Surrogate-model predictions

ML-r²SCAN+rVV10 run on PtO2(010) (Pnnm)/SnO2(110) (P42/mnm) finished: work of separation = 2 J/m²
ML-r²SCAN+rVV10 run on Zr5Al3C(10-10) (P63/mcm)/YPt3(110) (Pm-3m) finished: work of separation = 4.81 J/m²
ML-r²SCAN+rVV10 run on Y2C(0001) (R-3m)/GaSe(0001) (P-6m2) (remark: this method failed a lab check: work of separation) finished: work of separation = 2.03 J/m²
ML-r²SCAN+rVV10 run on NbB2(0001) (P6/mmm)/DyH2(111) (Fm-3m) finished: work of separation = 3.25 J/m²
ML-r²SCAN+rVV10 run on TaAs(103) (I41md)/Ni2Ge(100) (Pnma) finished: work of separation = 2.25 J/m²
ML-r²SCAN+rVV10 run on MgTe2(100) (Pa-3)/MgI2(0001) (P-3m1) finished: work of separation = 0.16 J/m²
ML-r²SCAN+rVV10 run on CoSi(110) (P213)/Ti(0001) (P63/mmc) finished: work of separation = 4.31 J/m²
ML-r²SCAN+rVV10 run on LiTl(110) (Pm-3m)/BaBiO3(111) (C2/m) (remark: this method failed a lab check: work of separation) finished: work of separation = 1.9 J/m²
ML-r²SCAN+rVV10 run on Sc(0001) on RhSi(110) (FeSi structure) (remark: this method has passed no lab check, and failed one on pairs that react) finished: work of separation = 3.72 J/m²
ML-r²SCAN+rVV10 run on Pnma ZrGe(001) on Fd-3m YNi2(110) finished: work of separation = 3.16 J/m²
ML-r²SCAN+rVV10 run on BaPd(010) (Cmcm)/Ni2Si(100) (Pnma) finished: work of separation = 1.89 J/m²
ML-r²SCAN+rVV10 run on TaSb2(001) (C2/m)/Ru(0001) (P63/mmc) finished: work of separation = 4.14 J/m²
ML-r²SCAN+rVV10 run on MoP2(010) (Cmc21)/PbI2(0001) (P63mc) (remark: this method failed a lab check: work of separation) finished: work of separation = 0.23 J/m²
ML-r²SCAN+rVV10 run on BaZnOS(110) (Cmcm)/CaH2(001) (Pnma) finished: work of separation = 1.41 J/m²
ML-r²SCAN+rVV10 run on BaTiO3(010) (Amm2)/BeS(110) (F-43m) finished: work of separation = 1.25 J/m²
ML-r²SCAN+rVV10 run on La2BiO2(101) (I4/mmm)/MnPd(110) (P4/mmm) finished: work of separation = 1.8 J/m²
ML-r²SCAN+rVV10 run on R-3m Bi(01-12) on P63/mmc V2AlC(0001) finished: work of separation = 2.91 J/m²
ML-r²SCAN+rVV10 run on Sr2Nb5O9(001) (P4/mmm)/BaTiO3(100) (P4mm) (remark: this method failed a lab check: work of separation) finished: work of separation = 3.36 J/m²
ML-r²SCAN+rVV10 run on SrCN2(01-12) (R-3m)/RuSi(110) (P213) finished: work of separation = 0.94 J/m²
ML-r²SCAN+rVV10 run on C2/m TaAs2(20-1) on P-62m Pd2Si(10-10) finished: work of separation = 2.31 J/m²
ML-r²SCAN+rVV10 run on Pb(111) (Fm-3m)/NiAs(10-11) (P63/mmc) finished: work of separation = 1.73 J/m²
ML-r²SCAN+rVV10 run on V(100) (Im-3m)/As2Te3(001) (C2/m) (remark: this method failed a lab check: work of separation) finished: work of separation = 3.51 J/m²
ML-r²SCAN+rVV10 run on C2/c Li3TaO4(001) on Fm-3m HfO2(111) finished: work of separation = 1.39 J/m²
ML-r²SCAN+rVV10 run on Fm-3m Au(111) on F-43m GaAs(110) (remark: this method failed a lab check: work of separation) finished: work of separation = 1.16 J/m²